Neural-network predictions for materials that may not exist.

K3H(CO3) (space group R-3c) by ML-r2SCAN+rVV10 -> bulk modulus 29.7 GPa
B-terminated TiB2(0001) (aluminium diboride type)/Pb(111) interface by ML-r2SCAN+rVV10 (remark: this method failed a lab check) -> work of separation 2.09 J/m²